* YTiI4 (space group C2/m, no. 12): ML-HSE06 estimated energy band gap 1.4 eV
* Rh2Te3Cu3(10-2) slab (space group P2_1, no. 4): ML-r2SCAN+rVV10 workfunction 4.8 eV
* ScCuIn2 (space group Cmcm): ML-r2SCAN incompressibility 85 GPa
* InP (space group F-43m, no. 216), Au_In: ML-HSE06 (remark: further charges may be stable) ε(0/−1) − E_v 0.6 eV
* 1L BiOBr/Cd(10-10): ML-r2SCAN+rVV10 unrelaxed work of adhesion 0.3 J/m2
* non-crystalline (SiO2)0.641(HfO2)0.272(Nb2O5)0.087: ML-r2SCAN+rVV10 (remark: a learned potential made the glass) tensile modulus 71 GPa
* Ta3B4 on 3C-SiC(001): ML-r2SCAN interfacial energy 2.1 J/m2
* Ce(111) on HfO2(101) (tetragonal zirconia structure): ML-r2SCAN+rVV10 (remark: this method failed a lab check) ideal work of separation 1.8 J/m2
* I41/amd HfSiO4(101) on Fm-3m CaF2(111), fit 2: ML-r2SCAN+rVV10 with HSE06 band edges valence-band edge of HfSiO4 above that of CaF2 2.5 eV
* OPdSi3 (space group P2/m, no. 10): ML-r2SCAN Drude plasma energy ħΩ_p 3.2 eV
* Li3Ba2SrBi3 (space group P63/mcm): ML-HSE06 estimated energy band gap 1.0 eV
* Ti3AlInN4 (space group Amm2, no. 38): ML-r2SCAN Drude plasma energy ħΩ_p 3.5 eV